Estimates from a network trained on simulations (not calculations):

We ran an ML model of a dielectric-dependent hybrid + spin-orbit coupling on the SrTi0.75Ge0.25O3–AgTaO3 heterointerface, coherently strained to (001)-oriented LaAl0.5Ga0.5O3 (remark: this method failed a lab check) and found that its valence band offset E_v(SrTi0.75Ge0.25O3) − E_v(AgTaO3) is -0.6 eV.